| Formula | Space group | Functional | Maximum sphere-projected spin moment [Bohr magnetons] |
|---|---|---|---|
| LaFe4Ge8 | I4/mmm | ML-r2SCAN meta-GGA | 2.14 |
| BMoO4 | P4/nbm | ML-r2SCAN+U | 0.51 |